Output of a DFT surrogate for known or invented materials (not first-principles results):

ML-HSE06 gives ZrTi2O5 (Cmc21) a high-frequency dielectric constant of 4.8.